{"compound": "Cs3Cd2Br2Cl5", "space_group": "No. 139", "method": "ML-r2SCAN+rVV10", "hole effective mass in the ab plane [m₀]": 1.73}
{"compound": "amorphous Ta46Bi29Nb25 oxide", "method": "ML-r2SCAN with HSE06's shift", "remark": "a learned potential made the glass; this method failed a lab check", "refractive index at a wavelength of 633 nm": 2.206}
{"compound": "LaYV2O8", "space_group": "I-4m2", "method": "ML-DFT-r2SCAN", "density-of-states mass of conduction electrons [m₀]": 1.21}
{"compound": "La3GeCl3", "space_group": "I4132", "method": "ML-r2SCAN+rVV10", "E [GPa]": 57}
{"compound": "Ca4Ir8As7", "space_group": "No. 11", "method": "ML-DFT-r2SCAN", "elastic tensor component C33 [GPa]": 228}
{"compound": "Ni3Y4In2", "space_group": "No. 12", "method": "ML-DFT-r2SCAN", "550 nm reflectance [%]": 50.8}
{"compound": "Ba2As7I", "space_group": "No. 198", "method": "ML-DFT-r2SCAN", "cohesive energy [eV per atom]": 3.32}
{"compound": "VMoPt2", "space_group": "No. 123", "method": "ML-DFT-r2SCAN", "imaginary dielectric function ε_2 (interband only) at 5 eV": 9.2}
{"compound": "SmIrSi2", "space_group": "No. 63", "method": "ML-DFT-r2SCAN", "E [GPa]": 134}
{"compound": "Fr2GeF6", "space_group": "No. 225", "method": "ML-DFT-r2SCAN", "electronic polarizability α_e [Å³ per formula unit]": 11.8}
{"compound": "Sr2NiTeO6", "space_group": "R-3", "method": "ML-DFT-r2SCAN", "phonon zero-point energy E_ZP [meV/atom]": 59.8}
{"compound": "BaPtAgAs2", "space_group": "No. 119", "method": "ML-DFT-r2SCAN", "imaginary dielectric function ε_2 (interband only) at 2 eV": 12.5}
{"compound": "Pr2SnS5", "space_group": "Pbam", "method": "ML-DFT-r2SCAN", "K [GPa]": 76}
{"compound": "C11H10GaCl4N", "space_group": "No. 2", "method": "ML-r2SCAN + spin-orbit coupling", "valence-band spin-splitting strength α_v [eV Å]": 0.0000}
{"compound": "Ir3Zn", "space_group": "No. 12", "method": "ML-DFT-r2SCAN", "charge-current spin polarization P_j [%]": 7}
{"compound": "BaBiGa", "space_group": "No. 129", "method": "ML-DFT-r2SCAN", "hyperbolic window width [eV]": 0.186}